Formula, Theory, Remark, Static k value
amorphous Sn73Cu19Zr8 oxide, ML-DFT (r2SCAN), a learned potential made the glass, 15
amorphous lutetium oxide, ML-DFT (r2SCAN), a learned potential made the glass, 15
"amorphous B-H-N-C (27 at.% H, 20 at.% N and 10 at.% C, balance B, ρ = 2.038 g/cm³)", ML-DFT (r2SCAN), a learned potential made the glass, 6.8
amorphous Zn53B32Na15 oxide, ML-DFT (r2SCAN), a learned potential made the glass, 9
amorphous Si63La37 oxynitride with 25% N, ML-DFT (r2SCAN), a learned potential made the glass, 13
amorphous Si54Al46 oxynitride with 50% N, ML-DFT (r2SCAN), a learned potential made the glass, 8
amorphous In81Fe19 oxide, ML-DFT (r2SCAN), a learned potential made the glass, 16
amorphous As0.51Se0.49, ML-DFT (r2SCAN), a learned potential made the glass, 12
amorphous Al69Ni16Sc15 oxide, ML-DFT (r2SCAN), a learned potential made the glass, 11
amorphous Te89Pb11 oxide, ML-DFT (r2SCAN), a learned potential made the glass, 24
"amorphous hafnium aluminum oxynitride (Al/(Hf+Al) = 0.27, N/(N+O) = 0.84)", ML-DFT (r2SCAN), a learned potential made the glass, 22
amorphous Y0.39Si0.34Al0.27O1.67, ML-DFT (r2SCAN), a learned potential made the glass, 10
amorphous Zn0.62W0.2Sn0.18O1.58, ML-DFT (r2SCAN), a learned potential made the glass, 14
amorphous Al0.39Te0.35Nb0.21Sc0.05O1.885, ML-DFT (r2SCAN), a learned potential made the glass, 15
amorphous Al0.39La0.26Zr0.19Hf0.16O1.675, ML-DFT (r2SCAN), a learned potential made the glass, 18
amorphous Zn0.54Sn0.32W0.14O1.6, ML-DFT (r2SCAN), a learned potential made the glass, 15
"amorphous silicon magnesium oxynitride (Mg/(Si+Mg) = 0.13, N/(N+O) = 0.16)", ML-DFT (r2SCAN), a learned potential made the glass, 5.3
"amorphous strontium silicon oxynitride (Si/(Sr+Si) = 0.34, N/(N+O) = 0.5)", ML-DFT (r2SCAN), a learned potential made the glass, 14
amorphous Sb45Hf39Al16 oxynitride with 17% N, ML-DFT (r2SCAN), a learned potential made the glass, 19
amorphous W57Zr31Zn12 oxide, ML-DFT (r2SCAN), a learned potential made the glass, 13
amorphous Al82Se18 oxide, ML-DFT (r2SCAN), a learned potential made the glass, 9
amorphous Zr0.22Te0.61Se0.17, ML-DFT (r2SCAN), a learned potential made the glass, 25
amorphous Ir80Si10In10 oxide, ML-DFT (r2SCAN), a learned potential made the glass, 13
"amorphous aluminum silicon boron oxynitride (Si/(Al+Si+B) = 0.21, B/(Al+Si+B) = 0.17, N/(N+O) = 0.51)", ML-DFT (r2SCAN), a learned potential made the glass, 8
amorphous In0.27Te0.45Se0.28, ML-DFT (r2SCAN), a learned potential made the glass, 25
amorphous Sb35Se39Te26, ML-DFT (r2SCAN), a learned potential made the glass, 37
amorphous Al0.46Hf0.31Ti0.18Zr0.05O1.77, ML-DFT (r2SCAN), a learned potential made the glass, 16
amorphous Zn88Sn7In5 oxide, ML-DFT (r2SCAN), a learned potential made the glass, 13
amorphous Si43Se49S8, ML-DFT (r2SCAN), a learned potential made the glass, 6.9
"amorphous silicon zirconium oxynitride (Zr/(Si+Zr) = 0.23, N/(N+O) = 0.09)", ML-DFT (r2SCAN), a learned potential made the glass, 6.5
amorphous La37Hf33Al30 oxide, ML-DFT (r2SCAN), a learned potential made the glass, 18
amorphous B0.41Hf0.33Si0.15Y0.11O1.74, ML-DFT (r2SCAN), a learned potential made the glass, 10